Estimates for ideal, clean interfaces

{"formula": "tetragonal Pb2ZrTiO6(100) [perovskite (110)] with a cubic VH2(110) overlayer", "xc": "ML-estimated r²SCAN+rVV10", "remark": "this method failed a lab check: work of separation", "interface separation energy [J/m2]": 1.73}
{"formula": "trigonal PtSe2(0001) with an orthorhombic PdGe(111) overlayer", "xc": "ML-estimated r²SCAN+rVV10", "interface separation energy [J/m2]": 0.97}
{"formula": "Pm-3n Mo3Ge(100) on Pm-3m LaSn3(110)", "xc": "ML-estimated r²SCAN+rVV10", "interface separation energy [J/m2]": 2.78}
{"formula": "Fm-3m Co(111) on R-3 ZnPtF6(01-12)", "xc": "ML-estimated r²SCAN+rVV10", "remark": "this method failed a lab check: work of separation", "interface separation energy [J/m2]": 0.94}
{"formula": "P-31m Ta2N(11-2-1) on Pmn21 WTe2(001)", "xc": "ML-estimated r²SCAN+rVV10", "interface separation energy [J/m2]": 1.22}
{"formula": "cubic LaP(100) with a cubic CdSe(100) overlayer", "xc": "ML-estimated r²SCAN+rVV10", "interface separation energy [J/m2]": 1.05}
{"formula": "cubic K2O(110) with a cubic RbCaF3(100) overlayer", "xc": "ML-estimated r²SCAN+rVV10", "interface separation energy [J/m2]": 1.08}
{"formula": "hexagonal ZrB2(11-20) with a β′-TaRu(101) overlayer", "xc": "ML-estimated r²SCAN+rVV10", "interface separation energy [J/m2]": 4.6}
{"formula": "trigonal SrSb2O6(11-20) with a monoclinic Nb2Se(100) overlayer", "xc": "ML-estimated r²SCAN+rVV10", "remark": "this method failed a lab check: work of separation", "interface separation energy [J/m2]": 2.43}
{"formula": "cubic RuAl(110) with a bcc Na(100) overlayer", "xc": "ML-estimated r²SCAN+rVV10", "interface separation energy [J/m2]": 1.36}
{"formula": "hexagonal Cr2AlC(0001) with a cubic LaMg(100) overlayer", "xc": "ML-estimated r²SCAN+rVV10", "interface separation energy [J/m2]": 2.82}
{"formula": "α-Mg3Sb2(01-11) with an orthorhombic RuSb2(010) overlayer", "xc": "ML-estimated r²SCAN+rVV10", "interface separation energy [J/m2]": 0.85}
{"formula": "film of Pb(001) on LaGaO3(120)", "xc": "ML-estimated r²SCAN+rVV10", "remark": "this method failed a lab check: a work of adhesion's change between two substrates", "work of interfacial separation per unit area [J/m2]": 0.53}
{"formula": "hexagonal WSe2(0001) with a cubic Fe(100) overlayer", "xc": "ML-estimated r²SCAN+rVV10", "remark": "this method failed a lab check: work of separation", "interface separation energy [J/m2]": 1.18}
{"formula": "cubic ZrB12(100) with a hexagonal Ru(10-10) overlayer", "xc": "ML-estimated r²SCAN+rVV10", "interface separation energy [J/m2]": 4.73}
{"formula": "hexagonal SrIn2P2(0001) with a tetragonal Mo2B(211) overlayer", "xc": "ML-estimated r²SCAN+rVV10", "remark": "this method failed a lab check: work of separation", "interface separation energy [J/m2]": 2.31}
{"formula": "tetragonal LiOH(001) with a tetragonal AgLaOS(001) overlayer", "xc": "ML-estimated r²SCAN+rVV10", "interface separation energy [J/m2]": 0.55}
{"formula": "P-3m1 Ag2F(01-11) on P-3m1 TiSe2(0001)", "xc": "ML-estimated r²SCAN+rVV10", "interface separation energy [J/m2]": 0.75}
{"formula": "rhombohedral Ca2AsI(10-14) with a zinc-blende AlSb(110) overlayer", "xc": "ML-estimated r²SCAN+rVV10", "interface separation energy [J/m2]": 0.6}
{"formula": "rock-salt LiI(100) with a cubic ScSb(100) overlayer", "xc": "ML-estimated r²SCAN+rVV10", "remark": "this method failed a lab check: work of separation", "interface separation energy [J/m2]": 0.65}
{"formula": "hexagonal In2Se3(10-10) with a ZrSi2-type HfGe2(010) overlayer", "xc": "ML-estimated r²SCAN+rVV10", "remark": "this method failed a lab check: work of separation", "interface separation energy [J/m2]": 1.34}
{"formula": "cubic YbHg(111) with a tetragonal Ta2Si(112) overlayer", "xc": "ML-estimated r²SCAN+rVV10", "interface separation energy [J/m2]": 2.49}
{"formula": "hexagonal CdSe(10-10) with an orthorhombic PtGe(011) overlayer", "xc": "ML-estimated r²SCAN+rVV10", "remark": "this method failed a lab check: work of separation", "interface separation energy [J/m2]": 0.75}
{"formula": "Cmcm MgTi2O5(001) on Cmcm CaPtO3(010)", "xc": "ML-estimated r²SCAN+rVV10", "interface separation energy [J/m2]": 1.2}